Values estimated by a neural network for materials that may not exist (not calculations)

Sr$_2$SiAs$_4$ [P$\bar{4}$m2] was studied in ML-r2SCAN+rVV10, where its cohesive energy E$_c$ equals 3.80 eV/atom. MgTa(BF4)F6 [P21/c] was studied in ML-r2SCAN shifted to the HSE06 gap, where its direct absorption onset at α = 10 μm⁻¹ equals 8.88 eV.